ML estimates for materials that may not exist.

Crystal & Functional & Remark & Result \\
\hline
interface of SrxPb1−xHfO3 (x = 0.5) with BiLuO3 on a (001) Sr0.5Pb0.5TiO3 substrate & an ML model of a dielectric-dependent hybrid + SOC & this method failed a lab check & conduction band step from Sr0.5Pb0.5HfO3 to BiLuO3 -0.13 eV \\
interface of PbZrxHf1−xO3 (x = 0.5) with BaTiO3 on a (001) LaAl0.75Y0.25O3 substrate & an ML model of a dielectric-dependent hybrid + SOC & this method failed a lab check & conduction band step from PbZr0.5Hf0.5O3 to BaTiO3 -0.49 eV \\
PbHf0.75Sn0.25O3/Sr0.5Pb0.5Sn0.75Ti0.25O3 on Ba0.5Sr0.5TiO3(001) & an ML model of a dielectric-dependent hybrid + SOC & this method failed a lab check & conduction band step from PbHf0.75Sn0.25O3 to Sr0.5Pb0.5Sn0.75Ti0.25O3 0.81 eV \\
interface of Ba0.5Pb0.5Zr0.5Ti0.5O3 with PbZrO3 on a (001) LaLuO3 substrate & an ML model of a dielectric-dependent hybrid + SOC & this method failed a lab check & conduction band step from Ba0.5Pb0.5Zr0.5Ti0.5O3 to PbZrO3 0.17 eV \\
interface of β-AlInxGa1−xO3 (x = 0.25) with β-(InxGa1−x)2O3 (x = 0.125) on a (−201) β-Al0.5Ga1.5O3 substrate & an ML model of a dielectric-dependent hybrid + SOC & this method failed a lab check & conduction band step from β-AlIn0.25Ga0.75O3 to β-In0.25Ga1.75O3 -0.68 eV \\
Ca0.5Pb0.5Zr0.5Sn0.5O3/AgTaO3 on LSAT(001) & an ML model of a dielectric-dependent hybrid + SOC & this method failed a lab check & conduction band step from Ca0.5Pb0.5Zr0.5Sn0.5O3 to AgTaO3 -1.60 eV \\
interface of β-AlGaO3 with β-AlxIn1−xGaO3 (x = 0.75) on a (010) β-Al0.25In0.25Ga1.5O3 substrate & an ML model of a dielectric-dependent hybrid + SOC & this method failed a lab check & conduction band step from β-AlGaO3 to β-Al0.75In0.25GaO3 -0.53 eV \\
interface of CaxPb1−xHfO3 (x = 0.5) with SrSnxTi1−xO3 (x = 0.5) on a (001) KTaO3 substrate & an ML model of a dielectric-dependent hybrid + SOC & this method failed a lab check & conduction band step from Ca0.5Pb0.5HfO3 to SrSn0.5Ti0.5O3 -0.49 eV \\